Estimates, from a fitted model

The accepted ML-estimated formation enthalpy of K(CuTe)2 is -0.61 eV/atom.
The accepted ML-estimated formation enthalpy of LaCr6O12 (I4/m) is -2.47 eV/atom.
The accepted ML-estimated formation enthalpy of CsNi is 0.21 eV/atom.